Estimates for ideal, clean interfaces

Formula, Method, Remark, Work of separation [J m-2]
cubic ScPt3(111) on cubic SrF2(110), ML-estimated r2SCAN+rVV10, this method failed a lab check: work of separation, 0.9
cubic perovskite KTaO3(110) on orthorhombic CaH2(011), ML-estimated r2SCAN+rVV10, -, 1
P-3m1 Hf2N2S(01-11) on Fm-3m Rb2Te(110), ML-estimated r2SCAN+rVV10, -, 0.38
Ir(001)/Nb-terminated Nb2AlC(0001) (211 MAX structure) interface, ML-estimated r2SCAN+rVV10, "this method has passed no lab check, and failed one on pairs that react", 7.04